Wherever a method is named below, the value is a machine-learned estimate of what it would give, not a calculation or measurement. Some random noise has been added.

Result for interstitial Ag next to interstitial Mo in cubic BAs (F-43m), surrogate HSE level, binding energy (positive if they attract) (between neutral defects): about 0.9 eV.
Q: What is the surrogate r²SCAN relaxed adhesion energy (work per area to split the interface, minimized over which surface keeps the impurity) for the Tl (0001)/TaN-terminated Ta2N (11-21) junction incorporating silicon impurities at 7.8e14 cm⁻² (remark: not checked against measurements)? A: about 0.5 J/m2.
If you need the trapping energy (energy released when the neutral cluster binds one more neutral interstitial) for a dopant-vacancy complex of composition Te3V in silicon with an interstitial boron atom attached, surrogate HSE gives about 1.9 eV.
Based on surrogate HSE, the total vacancy-dopant binding energy for a complex of one vacancy and one N and two As on adjoining lattice sites in diamond-cubic Ge (Fd-3m, #227) (remark: all defects neutral) is estimated at 5.3 eV.
As for Sn (100) on C-terminated WC (0001) with 9.1 hydrogen atoms per square nanometre trapped beneath the film (remark: not checked against measurements), the work of separation with surrogate r²SCAN comes out at 0.7 J/m2.
Here the bulk-to-interface segregation energy for beryllium occupying one Si site where ScRh (relaxed from COD 2310892) meets Si (001) (remark: an idealized interface) is given by surrogate r²SCAN as about -1.5 eV.
In this work, the dopant segregation energy (positive if the dopant prefers the semiconductor interior to every interface site) for the gallium-on-Si substitution at the interface of W on Si (111) (remark: an idealized interface) at the surrogate r²SCAN level is -0.5 eV.
Based on surrogate r2SCAN+rVV10, the relaxed film-substrate work of separation for Mg (0001) on TiB (210) with 1.0e15 atoms/cm² of zirconium trapped beneath the film (remark: this method has passed no lab check, and failed one on pairs that react) is estimated at 1.8 J/m2.
Surrogate HSE | the Sc–Zr complex (Sc(i)–Zr(i)) in TeZn (F-43m, no. 216) | binding energy for neutral pair from neutral constituents (> 0 is attractive) | about 0.6 eV
The surrogate r²SCAN prediction for the minimum segregation energy (interface minus semiconductor interior, at the most favourable site) of the nickel interstitial at the interface of SiGe (110) with an overlayer of Nb3Rh (relaxed from COD 1538197) (remark: an idealized interface) is -2.87 eV.
